Values estimated by a neural network for materials that may not exist (not first-principles results).

formula & symmetry & case & theory & frequency below which heat is carried (50%) [cm-1] \\
\hline
orthorhombic SrSnSi$_{2}$O$_{6}$ & Cmcm & at 300 K & ML-r2SCAN & 58 \\
orthorhombic NaMnO$_{4}$ & Cmcm & at 300 K & ML-r2SCAN & 51 \\